A fitted model's guesses for real and hypothetical materials (not calculations)

* ordered Cs0.75Na0.25O2 (I-42m, #121), Na_i diffusion, ion charge: 1, path: the easiest: ML-HSE06 on a learned potential's paths barrier height for migration 0.2 eV
* Be3B14 (R3m), B migration by the vacancy mechanism, path: the easiest: ML-r2SCAN on a learned potential's paths barrier height for migration 1.1 eV
* Pd48AsP15 (Cm), P migration by the vacancy mechanism, path: the easiest: ML-r2SCAN on a learned potential's paths barrier height for migration 1.2 eV
* ordered K0.5Rb0.5ThSeSF (P21/m, #11), F_i diffusion, ion charge: -1, path: the easiest: ML-HSE06 on a learned potential's paths barrier height for migration 0.6 eV